Learned estimates of DFT results for possibly hypothetical materials (not calculations):

ML-r²SCAN gives Br4Ca3Hg3P4Sr2 in P-1 a formation energy of -1.43 eV per atom.
ML-HSE06 predicts that La3O6Se2Sr2Y in P-1 has a predicted band gap of 3.64 eV.
ML-r²SCAN+rVV10 predicts that darapskite (Na3(NO3)(SO4)·H2O) has an electron effective mass of 8.6 electron masses.
ML-r²SCAN predicts that a dilute Fe impurity in body-centered cubic Nb has a heat of solution from its element of 0.38 eV.
an ML model of the study of adsorption in HSE06 (starting from r²SCAN's structures) gives a (100) slab of Gd-Hg compound GdHg in P2_1 an adsorption energy of CO by HSE06 of -1.54 eV.
ML-r²SCAN+rVV10 with HSE06 band edges predicts that As vacancy in AlGa2As3 in Cc (remark: further charges may be stable) has a transition level above valence band (0/-1) of 0.86 eV.
ML-RPBE predicts that a (151) slab of Ca-Gd-Pt-Sn compound CaGd2Pt2Sn7 in Cmmm has an adsorption energy of H by RPBE of 0.01 eV.
ML-r²SCAN with HSE06 band edges predicts that Sb replacing Si in N4Si3 in Fd-3m (remark: further charges may be stable) has a transition level above valence band (+1/0) of 4.10 eV.
ML-HSE06 gives La2CoPtO6 in R-3 a predicted band gap of 3.27 eV.
ML-HSE06 gives Ni replacing Mg in MgO10P2Ti2 in P2_1/c (remark: further charges may be stable) a transition level above valence band (+1/0) of 1.30 eV.
ML-r²SCAN predicts that the (11-1) surface of Ba8Ag2Zn in C2/m has a surface energy of 0.35 J/m².
ML-r²SCAN on a learned potential's paths predicts that Sc_i diffusion in Sc-Pd compound Sc3Pd7 in C2/m (path: the easiest) has a migration barrier of 1.15 eV.
an ML model of the study of adsorption in HSE06+D4 (starting from r²SCAN's structures) gives a (10-11) slab of F2OSTb2 in P6_3/m an adsorption energy of H2O by HSE06+D4 of -1.17 eV.
ML-HSE06 gives the La-Rh-Ir compound LaRh2Ir in R-3m a predicted band gap of 0.00 eV.
ML-r²SCAN+rVV10 predicts that ScAlN2(010) [wurtzite (10-10)] grown on Ba2ZnSb2(010) (remark: this method failed a lab check) has a work of separation of 0.97 J/m².
ML-r²SCAN+rVV10 predicts that the Cd(10-10)–PtS2 monolayer interface has a unrelaxed work of separation of 0.51 J/m².
ML-r²SCAN gives crystalline GaNb on amorphous ZrO2 with 2 O/nm² between them (remark: a learned potential made the glass) a unrelaxed work of separation of 3.05 J/m².
ML-r²SCAN with HSE06 band edges predicts that a H interstitial in yttrium oxide Y2O3 in Pnma (in the growth that favours it most) (remark: further charges may be stable) has a formation energy with Fermi level in mid gap of 0.41 eV.
ML-PBE0 predicts that Na3Ba2TaO6 in P-1 has a predicted band gap of 5.60 eV.
ML-r²SCAN gives the (100) surface of MnVTe2 in P-4m2 a surface energy of 0.29 J/m².
ML-HSE06 with spin–orbit coupling predicts that the junction between In0.0625Al0.875Ga0.0625As and InAlAs (56.25% In) on a (110) GaAs substrate (remark: this method failed a lab check) has an electron barrier from the first layer into the second of -0.18 eV.
ML-r²SCAN gives Y2InSbO7 in Imma a hole mass of 1.32 m_e.
ML-r²SCAN+U predicts that Al4Ca12Fe4Ge4O48TiZr7 in P1 has a bulk modulus of 156 GPa.
ML-HSE06 on a learned potential's paths predicts that Cr migration by the vacancy mechanism in ScCrNbO6 in P-31c (charge: 2, path: the easiest) has a migration barrier of 2.14 eV.